Neural-network predictions for materials that may not exist.

Calculations on a film of Bi3Sc on SiO2 with ML-DFT-r2SCAN (remark: a learned potential made the glass; this method failed a lab check) yield an effective work function of 3.92 eV.

With ML-DFT-r2SCAN, we obtain for a film of crystalline Zn3WN4 on HfO2, interfacial oxygen 7 nm⁻² (remark: a learned potential made the glass; this method failed a lab check) an effective work function of 4.77 eV.

With ML-DFT-r2SCAN, we obtain for a film of crystalline ReTa on SiO2 (remark: a learned potential made the glass; this method failed a lab check) an effective work function of 4.20 eV.

With ML-DFT-r2SCAN, we obtain for a film of BiZr on SiO2 (remark: a learned potential made the glass; this method failed a lab check) an effective work function of 4.19 eV.

Calculations on a film of Y3Mo on HfO2 with ML-DFT-r2SCAN (remark: a learned potential made the glass; this method failed a lab check) yield an effective work function of 3.28 eV.

Calculations on crystalline CrBe on amorphous Al2O3 with ML-DFT-r2SCAN (remark: a learned potential made the glass; this method failed a lab check) yield an effective work function of 4.16 eV.

Calculations on a film of crystalline NbPt on HfO2, interfacial oxygen 2 nm⁻² with ML-DFT-r2SCAN (remark: a learned potential made the glass; this method failed a lab check) yield an effective work function of 4.28 eV.

With ML-DFT-r2SCAN, we obtain for a film of crystalline Ti3Mo on Al2O3, interfacial oxygen 4.5 nm⁻² (remark: a learned potential made the glass; this method failed a lab check) an effective work function of 3.77 eV.

Calculations on crystalline HfTiC2 on amorphous ZrO2 with ML-DFT-r2SCAN (remark: a learned potential made the glass; this method failed a lab check) yield an effective work function of 4.59 eV.

Calculations on ZrCr on amorphous Al2O3 with ML-DFT-r2SCAN (remark: a learned potential made the glass; this method failed a lab check) yield an effective work function of 3.60 eV.

Calculations on a film of Pb3Mo on SiO2 with ML-DFT-r2SCAN (remark: a learned potential made the glass; this method failed a lab check) yield an effective work function of 3.93 eV.

Calculations on a film of Tc3Mn on HfO2, interfacial oxygen 4.5 nm⁻² with ML-DFT-r2SCAN (remark: a learned potential made the glass; this method failed a lab check) yield an effective work function of 4.51 eV.

With ML-DFT-r2SCAN, we obtain for a film of TaZr on HfO2, interfacial oxygen 2 nm⁻² (remark: a learned potential made the glass; this method failed a lab check) an effective work function of 3.61 eV.

With ML-DFT-r2SCAN, we obtain for a film of crystalline SiWC2 on Al2O3, interfacial oxygen 7 nm⁻² (remark: a learned potential made the glass; this method failed a lab check) an effective work function of 4.49 eV.

With ML-DFT-r2SCAN, we obtain for a film of largely disordered Zn on Al2O3, interfacial oxygen 2 nm⁻² (remark: a learned potential made the glass; this method failed a lab check) an effective work function of 4.49 eV.

With ML-DFT-r2SCAN, we obtain for a film of BaNb on SiO2 (remark: a learned potential made the glass; this method failed a lab check) an effective work function of 2.80 eV.

With ML-DFT-r2SCAN, we obtain for a film of crystalline Be on HfSiO4 (remark: a learned potential made the glass; this method failed a lab check) an effective work function of 4.34 eV.

Calculations on a film of Pb3Ni on Al2O3, interfacial oxygen 2 nm⁻² with ML-DFT-r2SCAN (remark: a learned potential made the glass; this method failed a lab check) yield an effective work function of 4.51 eV.

Calculations on a film of crystalline Zr3ScN4 on HfO2, interfacial oxygen 7 nm⁻² with ML-DFT-r2SCAN (remark: a learned potential made the glass; this method failed a lab check) yield an effective work function of 4.37 eV.

Calculations on a film of crystalline Ti3VN4 on ZrO2 with ML-DFT-r2SCAN (remark: a learned potential made the glass; this method failed a lab check) yield an effective work function of 3.71 eV.

With ML-DFT-r2SCAN, we obtain for crystalline Zr3NbN4 on amorphous HfSiO4 (remark: a learned potential made the glass; this method failed a lab check) an effective work function of 3.71 eV.

With ML-DFT-r2SCAN, we obtain for a film of Ti3Fe on SiO2 (remark: a learned potential made the glass; this method failed a lab check) an effective work function of 3.69 eV.

With ML-DFT-r2SCAN, we obtain for a film of crystalline Ag3Ta on ZrO2 (remark: a learned potential made the glass; this method failed a lab check) an effective work function of 3.85 eV.

With ML-DFT-r2SCAN, we obtain for a film of crystalline WTc on HfO2, interfacial oxygen 7 nm⁻² (remark: a learned potential made the glass; this method failed a lab check) an effective work function of 4.73 eV.

Calculations on a film of AlCr on HfO2, interfacial oxygen 4.5 nm⁻² with ML-DFT-r2SCAN (remark: a learned potential made the glass; this method failed a lab check) yield an effective work function of 3.69 eV.

With ML-DFT-r2SCAN, we obtain for crystalline MoNbC2 on amorphous ZrO2 with 7 O/nm² between them (remark: a learned potential made the glass; this method failed a lab check) an effective work function of 4.32 eV.

With ML-DFT-r2SCAN, we obtain for a film of crystalline Ta3Ru on ZrO2 (remark: a learned potential made the glass; this method failed a lab check) an effective work function of 3.79 eV.

With ML-DFT-r2SCAN, we obtain for a film of crystalline Hf3NbN4 on ZrO2 (remark: a learned potential made the glass; this method failed a lab check) an effective work function of 3.48 eV.

Calculations on largely disordered Tl on amorphous Al2O3 with ML-DFT-r2SCAN (remark: a learned potential made the glass; this method failed a lab check) yield an effective work function of 3.75 eV.

With ML-DFT-r2SCAN, we obtain for a film of crystalline MoN on SiO2 (remark: a learned potential made the glass; this method failed a lab check) an effective work function of 4.04 eV.

Calculations on a film of crystalline TaZrC2 on Al2O3, interfacial oxygen 4.5 nm⁻² with ML-DFT-r2SCAN (remark: a learned potential made the glass; this method failed a lab check) yield an effective work function of 3.79 eV.

Calculations on PtCu on amorphous SiO2 with ML-DFT-r2SCAN (remark: a learned potential made the glass; this method failed a lab check) yield an effective work function of 4.62 eV.